crystal; theory; remark; valence offset (film less substrate) [eV]
orthorhombic MgSiN2(010) on top of trigonal Se(10-10); ML-r²SCAN+rVV10 with HSE06 band edges; -; -1.19
orthorhombic Ca2Al2O5(010) on top of rhombohedral InGaZnO4(11-20); ML-r²SCAN+rVV10 with HSE06 band edges; -; 0.48
4H SiC(11-20) on top of orthorhombic CaNb2O6(010); ML-r²SCAN+rVV10 with HSE06 band edges; -; 2.88
monoclinic Ag2SiS3(10-1) on top of trigonal SiO2(10-11), fit 3; ML-r²SCAN+rVV10 with HSE06 band edges; -; 3.50
orthorhombic Ca2SiO4(010) on top of cubic CaSe(100); ML-r²SCAN+rVV10 with HSE06 band edges; -; -2.33
R-3m Sr3V2O8(0001) on Fm-3m PbS(110); ML-r²SCAN+rVV10 with HSE06 band edges; -; -2.87
tetragonal ZrGeO4(001) on top of tetragonal BAsO4(100); ML-r²SCAN+rVV10 with HSE06 band edges; -; 1.56
cubic ZnS(110) on top of 6H SiC(10-10), fit 3; ML-r²SCAN+rVV10 with HSE06 band edges; -; -0.36
cubic BaF2(111) on top of orthorhombic ScAlN2(010) [wurtzite (10-10)]; ML-r²SCAN+rVV10 with HSE06 band edges; -; -5.11
tetragonal Ca4P2O(001) on top of tetragonal AlGaAs2(001) [zincblende (100)]; ML-r²SCAN+rVV10 with HSE06 band edges; -; -0.48
I4/mmm Ba2ZrO4(001) on Pmn21 Ag3AsS4(110); ML-r²SCAN+rVV10 with HSE06 band edges; -; -0.45
tetragonal CdZnTe2(100) [zincblende (110)] on top of orthorhombic CaCl2(010); ML-r²SCAN+rVV10 with HSE06 band edges; -; 3.08
rhombohedral BiI3(0001) on top of rhombohedral RbDyS2(10-14); ML-r²SCAN+rVV10 with HSE06 band edges; 4f levels left out; -1.37
cubic NaCl(100) on top of rhombohedral RbPrSe2(10-11), fit 2; ML-r²SCAN+rVV10 with HSE06 band edges; 4f levels left out; -2.67
P63mc PbI2(0001) [4H polytype] on F-43m LiAlSi(110); ML-r²SCAN+rVV10 with HSE06 band edges; -; -2.46
hexagonal YSF(10-10) on top of tetragonal BiOF(001); ML-r²SCAN+rVV10 with HSE06 band edges; -; 1.62